ML estimates

Sr6Ag8SnBi8 in C2/m by ML-r2SCAN+rVV10 → plasma frequency ω_p 2.17 eV
Sn-doped Cu at 800 K by ML-r²SCAN → free energy change per solute atom on segregation from the bulk to grain boundaries -0.60 eV
Ta3Au2 in I4/mmm, gold–tantalum anti-site defect pair, charge: 0 by ML-r²SCAN → swap energy ΔE_swap for two nearby atoms 1.66 eV
SnAs2O6 in P-31m, temperature: 300 by ML-r²SCAN → Tr(κ_L)/3 of the isotopically pure material at 300 K (BTE, r2SCAN functional) 8.9 W/(m·K)
Ta5Ge3 (101) grown on Ba2ZrS4 (110) by ML-r2SCAN+rVV10 (remark: this method failed a lab check) → W_sep 1.74 J/m2
non-crystalline Hf25Zn9.2La2.6O63.2 by ML-r2SCAN+rVV10 (remark: a learned potential made the glass) → E-modulus 129 GPa
GaSb0.8125P0.1875/Hg0.4375Zn0.25Mg0.3125S0.6875Te0.3125 heterostructure on a (001) InP substrate by ML-HSE06+SOC (remark: this method failed a lab check) → electron barrier from GaP0.1875Sb0.8125 into Hg0.4375Zn0.25Mg0.3125S0.6875Te0.3125 -0.68 eV
non-crystalline Nb23.5Ta2.1Ga2.1Ti1.8O70.6 by ML-r2SCAN with HSE06's shift (remark: a learned potential made the glass; this method failed a lab check) → predicted optical band gap (Tauc) 4.18 eV
amorphous SiO2/HfO2 with an oxide layer of 75% Ce and 25% Sn by ML-r²SCAN (remark: a learned potential made the glass; this method failed a lab check; the HfO2 is largely crystalline) → V_t shift -0.416 V
α-diplatinum silicide, v_Pt^{0} center, μ_Pt at the Pt-rich limit by ML-r²SCAN → defect formation enthalpy ΔH_f 1.86 eV
amorphous Ge20S61Se19 by ML-r2SCAN with HSE06's shift (remark: a learned potential made the glass; this method failed a lab check) → predicted optical band gap (Tauc) 2.21 eV
interface between V3B2 and AlSb (110) by ML-r²SCAN → interfacial energy σ 1.58 J/m2